These calculated values have been blurred a little, so none is exact

| Formula | Space group | System | Theory | Remark | Result |
|---|---|---|---|---|---|
| gallium nitride | - | Al$_\text{Ga}$-C$_\text{Ga}$ associate | approximate DFT-HSE06 | - | trap level E$_t$ − E$_v$ (2+/+) 0.79 eV |
| zircon-type hafnium silicate | - | N$_\text{O}$-Si$_\text{Hf}$ associate | approximate DFT-HSE06 | N_O–Si_Hf(+5) may not be converged; N_O–Si_Hf(+4) may not be converged | trap level E$_t$ − E$_v$ (5+/4+) 0.66 eV |
| α-quartz SiO2 | P3221 | Al on Si's site next to Mg on Si's site | approximate DFT-HSE06 | the host may rearrange around Al_Si–Mg_Si(0) | trap level E$_t$ − E$_v$ (0/-) 2.66 eV |
| BN | F-43m | Be on B's site next to a vacancy of N | approximate DFT-HSE06 | - | trap level E$_t$ − E$_v$ (0/-) 5.21 eV |
| monoclinic gallium oxide | - | Ca$_\text{Ga}$-Mg$_\text{Ga}$ associate | approximate DFT-HSE06 | - | trap level E$_t$ − E$_v$ (-/2-) 1.26 eV |
| ZrSiO4 | I41/amd | vacancy of O next to a vacancy of Zr | approximate DFT-HSE06 | v_O–v_Zr(-4) may not be converged | trap level E$_t$ − E$_v$ (2-/4-) 4.41 eV |
| ordered Hf$_{0.5}$Zr$_{0.5}$O$_2$ | Pc, monoclinic | Sc$_\text{Hf}$-Sc$_\text{Hf}$ associate, chemically ordered alloy | approximate DFT-HSE06 | - | trap level E$_t$ − E$_v$ (0/2-) 1.28 eV |
| cubic Y2O3 | Ia-3 | N on O's site next to N on O's site | approximate DFT-HSE06 | - | trap level E$_t$ − E$_v$ (2+/+) 3.34 eV |
| monoclinic HfO2 | P21/c | Sr on Hf's site next to interstitial Cu | approximate DFT-HSE06 | - | trap level E$_t$ − E$_v$ (+/0) 1.07 eV |
| 3C-SiC | F-43m | Be on Si's site | approximate DFT-HSE06 | - | trap level E$_t$ − E$_v$ (-/2-) 1.17 eV |
| theta-alumina | - | Hf$_\text{Al}$-Vac$_\text{Al}$ associate | approximate DFT-HSE06 | - | trap level E$_t$ − E$_v$ (0/-) 0.87 eV |
| monoclinic zirconia | - | C$_\text{O}$-Mg$_\text{Zr}$ associate | approximate DFT-HSE06 | - | trap level E$_t$ − E$_v$ (2+/0) 3.66 eV |